ML-r2SCAN gives the Ta$_3$W/amorphous Al$_2$O$_3$ interface (remark: a learned potential made the glass) a work of separation with slabs frozen at the interface geometry of 3.08 J/m^2.
ML-r2SCAN predicts that RuSi on amorphous HfO2 (remark: a learned potential made the glass) has a work of separation with slabs frozen at the interface geometry of 1.49 J/m^2.
ML-r2SCAN gives the Ta$_3$Be/amorphous HfO$_2$ interface, with 7 interfacial O atoms per nm² (remark: a learned potential made the glass) a work of separation with slabs frozen at the interface geometry of 2.90 J/m^2.
ML-r2SCAN gives the TcPt/amorphous HfSiO$_4$ interface (remark: a learned potential made the glass) a work of separation with slabs frozen at the interface geometry of 1.14 J/m^2.
ML-r2SCAN predicts that the NbV/amorphous HfO$_2$ interface (remark: a learned potential made the glass) has a work of separation with slabs frozen at the interface geometry of 3.33 J/m^2.
ML-r2SCAN gives the crystalline OsTi/amorphous ZrO$_2$ interface (remark: a learned potential made the glass) a work of separation with slabs frozen at the interface geometry of 4.17 J/m^2.
ML-r2SCAN predicts that the Re$_3$Bi/amorphous HfSiO$_4$ interface (remark: a learned potential made the glass) has a work of separation with slabs frozen at the interface geometry of 0.11 J/m^2.
ML-r2SCAN gives the Ga$_3$Ru/amorphous ZrO$_2$ interface (remark: a learned potential made the glass) a work of separation with slabs frozen at the interface geometry of 0.94 J/m^2.
ML-r2SCAN gives the crystalline TaYC$_2$/amorphous ZrO$_2$ interface (remark: a learned potential made the glass) a work of separation with slabs frozen at the interface geometry of 2.39 J/m^2.
ML-r2SCAN gives the crystalline AgIr/amorphous ZrO$_2$ interface (remark: a learned potential made the glass) a work of separation with slabs frozen at the interface geometry of 1.10 J/m^2.
ML-r2SCAN gives NbTc on amorphous ZrO2 (remark: a learned potential made the glass) a work of separation with slabs frozen at the interface geometry of 3.13 J/m^2.
ML-r2SCAN gives the Cu$_3$Ca/amorphous HfO$_2$ interface (remark: a learned potential made the glass) a work of separation with slabs frozen at the interface geometry of 2.34 J/m^2.
ML-r2SCAN predicts that the Mg$_3$Ba/amorphous ZrO$_2$ interface (remark: a learned potential made the glass) has a work of separation with slabs frozen at the interface geometry of 2.13 J/m^2.
ML-r2SCAN gives the crystalline InTi/amorphous HfO$_2$ interface (remark: a learned potential made the glass) a work of separation with slabs frozen at the interface geometry of 2.43 J/m^2.
ML-r2SCAN gives the largely disordered Al/amorphous ZrO$_2$ interface, with 7 interfacial O atoms per nm² (remark: a learned potential made the glass) a work of separation with slabs frozen at the interface geometry of 3.67 J/m^2.
ML-r2SCAN predicts that Ti3Ag on amorphous Al2O3 (remark: a learned potential made the glass) has a work of separation with slabs frozen at the interface geometry of 2.42 J/m^2.
ML-r2SCAN predicts that crystalline IrRe on amorphous HfSiO4 with 7 O/nm² between them (remark: a learned potential made the glass) has a work of separation with slabs frozen at the interface geometry of 0.85 J/m^2.
ML-r2SCAN predicts that the Y$_3$Mo/amorphous HfSiO$_4$ interface (remark: a learned potential made the glass) has a work of separation with slabs frozen at the interface geometry of 2.96 J/m^2.
ML-r2SCAN gives the Re$_3$Be/amorphous ZrO$_2$ interface (remark: a learned potential made the glass) a work of separation with slabs frozen at the interface geometry of 3.07 J/m^2.
ML-r2SCAN predicts that Mn3Zr on amorphous SiO2 (remark: a learned potential made the glass) has a work of separation with slabs frozen at the interface geometry of 2.26 J/m^2.
ML-r2SCAN gives the Mo$_3$Ca/amorphous HfSiO$_4$ interface, with 4.5 interfacial O atoms per nm² (remark: a learned potential made the glass) a work of separation with slabs frozen at the interface geometry of 2.09 J/m^2.
ML-r2SCAN predicts that crystalline NbVC2 on amorphous Al2O3 (remark: a learned potential made the glass) has a work of separation with slabs frozen at the interface geometry of 1.02 J/m^2.
ML-r2SCAN predicts that crystalline HfTi on amorphous HfO2 with 2 O/nm² between them (remark: a learned potential made the glass) has a work of separation with slabs frozen at the interface geometry of 4.06 J/m^2.
ML-r2SCAN gives the GaTi/amorphous Al$_2$O$_3$ interface, with 7 interfacial O atoms per nm² (remark: a learned potential made the glass) a work of separation with slabs frozen at the interface geometry of 2.62 J/m^2.
ML-r2SCAN gives the IrSb/amorphous HfSiO$_4$ interface (remark: a learned potential made the glass) a work of separation with slabs frozen at the interface geometry of 0.08 J/m^2.
ML-r2SCAN gives the Ga/amorphous HfSiO$_4$ interface (remark: a learned potential made the glass) a work of separation with slabs frozen at the interface geometry of 0.41 J/m^2.
ML-r2SCAN predicts that the Co$_3$Rh/amorphous HfO$_2$ interface (remark: a learned potential made the glass) has a work of separation with slabs frozen at the interface geometry of 1.93 J/m^2.
ML-r2SCAN predicts that the crystalline MoAuN$_2$/amorphous Al$_2$O$_3$ interface, with 4.5 interfacial O atoms per nm² (remark: a learned potential made the glass) has a work of separation with slabs frozen at the interface geometry of 2.63 J/m^2.
ML-r2SCAN predicts that the Be$_3$Al/amorphous ZrO$_2$ interface (remark: a learned potential made the glass) has a work of separation with slabs frozen at the interface geometry of 2.88 J/m^2.
ML-r2SCAN gives the crystalline VN/amorphous HfO$_2$ interface (remark: a learned potential made the glass) a work of separation with slabs frozen at the interface geometry of 1.80 J/m^2.
ML-r2SCAN gives the Rh$_3$Zr/amorphous HfO$_2$ interface (remark: a learned potential made the glass) a work of separation with slabs frozen at the interface geometry of 2.59 J/m^2.